Estimated by a model fitted to DFT

SrZnF$_{4}$(101) covered by Cu$_{3}$Ge(001) | surrogate r2SCAN+rVV10 (remark: this method failed a lab check: work of separation) | interface separation energy 0.7 J m-2
Mg$_{3}$Sb$_{2}$(10$\bar{1}$1) covered by YbIn(111) | surrogate r2SCAN+rVV10 (remark: this method failed a lab check: work of separation) | interface separation energy 1.1 J m-2
CuPd(110) on top of Si$_{3}$N$_{4}$(10$\bar{1}$0) (α-silicon nitride structure) | surrogate r2SCAN+rVV10 (remark: this method failed its lab check) | work of interfacial separation per unit area 2.3 J m-2
BaCu$_{4}$S$_{3}$(010) covered by Ca$_{2}$Si(011) | surrogate r2SCAN+rVV10 | interface separation energy 1.1 J m-2
Ti(0001) covered by LaMg$_{2}$(111) | surrogate r2SCAN+rVV10 | interface separation energy 2.6 J m-2
SrMoO$_{4}$(001) covered by Cr$_{5}$B$_{3}$(001) | surrogate r2SCAN+rVV10 (remark: this method failed a lab check: work of separation) | interface separation energy 2.3 J m-2
AlAs(111)B covered by Rh(100) | surrogate r2SCAN+rVV10 (remark: this method failed a lab check: work of separation) | interface separation energy 3.8 J m-2
Ti$_{3}$O(10$\bar{1}$0) covered by SrPd$_{5}$(0001) | surrogate r2SCAN+rVV10 | interface separation energy 4.6 J m-2
PdTe(0001) covered by Pd$_{4}$Se(110) | surrogate r2SCAN+rVV10 | interface separation energy 2.6 J m-2
Ccce AuSn4(010) on P4/mmm TaRu(101) | surrogate r2SCAN+rVV10 | interface separation energy 2.6 J m-2
CoGa$_{3}$(111) covered by ZrB$_{12}$(111) | surrogate r2SCAN+rVV10 | interface separation energy 2.8 J m-2
Pnma Pt2Ge3(001) on P4/nmm BaHI(001) | surrogate r2SCAN+rVV10 (remark: this method failed a lab check: work of separation) | interface separation energy 0.3 J m-2
Fm-3m Ca(110) on R-3c LaAlO3(10-14) | surrogate r2SCAN+rVV10 (remark: this method failed a lab check: work of separation) | interface separation energy 1.4 J m-2
Rb$_{2}$TeCl$_{6}$(100) covered by LuNbO$_{4}$(010) | surrogate r2SCAN+rVV10 | interface separation energy 0.3 J m-2
ZnTe(110) covered by Ar(100) | surrogate r2SCAN+rVV10 | interface separation energy 0.1 J m-2
TiW(100) [bcc (100)] covered by HgIn(01$\bar{1}$2) | surrogate r2SCAN+rVV10 | interface separation energy 2.6 J m-2